According to ML-r²SCAN, a (100) slab of GaBa₃KS₃ [Pban, no. 50] has a surface energy γ of 0.3 J/m².